Values estimated by a neural network for real and hypothetical materials (not simulated directly)

compound; space group; case; functional; remark; ionization potential (IP) [eV]
monoclinic Nd3Mo5O12 (010); Pm; -; ML-r²SCAN; 4f levels left out; 3.53
monoclinic Pb2ZrO5 (100); P21/m; -; ML-r²SCAN; -; 5.69
monoclinic Na3Y2BiSe6 (131); C2/m; -; ML-r2SCAN+rVV10; -; 5.27
monoclinic silver cobalt oxide (10-1); C2/m; -; ML-r2SCAN+U; -; 5.22
Tl4CaO3; R-3m; (0001) surface; ML-r²SCAN; -; 4.84
orthorhombic strontium metaniobate (010); Pbcn; -; ML-r²SCAN; -; 7.37
tetragonal CdGaAlSiP4 (101); P-421m; -; ML-r²SCAN; -; 5.55
trigonal strontium tetrafluoroborate (0001); P-3m1; -; ML-r2SCAN+rVV10; -; 10.15
monoclinic Cs2HgGeTe4 (20-1); C2; -; ML-r2SCAN+rVV10; -; 4.31
hexagonal ScGa3P4 (10-10); P63mc; -; ML-r2SCAN+rVV10; -; 5.48
orthorhombic NaMnFeO4 (110); Imma; -; ML-r2SCAN+U; -; 5.03
CuCdSbSe3; Cc; (111) surface; ML-r2SCAN+rVV10; -; 5.02
tetragonal Ho2Mg2Pb3O11 (112); P4mm; -; ML-r²SCAN; 4f levels left out; 6.38
RbYTe2; R-3m; (02-21) surface; ML-r²SCAN; -; 4.46
orthorhombic Zn3Te2S (100); Cmc21; -; ML-r2SCAN+rVV10; -; 5.78
monoclinic MnCrP2O7 (20-1); C2; -; ML-r2SCAN+U; -; 6.38
triclinic Tl2GeO3 (001); P-1; -; ML-r2SCAN+rVV10; -; 5.18
tetragonal hafnium carbodiimide (100); P42/mnm; -; ML-r²SCAN; -; 6.84
trigonal Sb2Ge2Se5 (0001); P-3m1; -; ML-r²SCAN; -; 5.24
RaAc2O4; R-3; (01-15) surface; ML-r2SCAN+rVV10; -; 3.67
Tl4Sb3As9Se20; P21; (102) surface; ML-r2SCAN+rVV10; -; 5.33
CaNd2PtO6; P21/c; (111) surface; ML-r2SCAN+rVV10; 4f levels left out; 5.10
Mg4MnS5; P6322; (0001) surface; ML-r2SCAN+rVV10; -; 5.37
tetragonal Cd6InSb4I3 (001); I-4m2; -; ML-r2SCAN+rVV10; -; 5.31
triclinic DyMoO4Br (100); P-1; -; ML-r²SCAN; 4f levels left out; 7.80
monoclinic Zn3Se2O (10-2); C2; -; ML-r2SCAN+rVV10; -; 6.04
Ba2FeV3O11; P-1; (011) surface; ML-r²SCAN; -; 6.38
Ag2BeSiTe4; I-42m; (001) surface; ML-r²SCAN; -; 4.52
orthorhombic Cd2ZnO3 (010); Cmc21; -; ML-r²SCAN; -; 5.72
SrCaCoN2; C2/m; (20-1) surface; ML-r²SCAN; -; 1.89
monoclinic RhSnBr5 (10-2); P21/c; -; ML-r²SCAN; -; 6.49
orthorhombic BaYCuSeS2 (131); Cmcm; -; ML-r2SCAN+rVV10; -; 4.15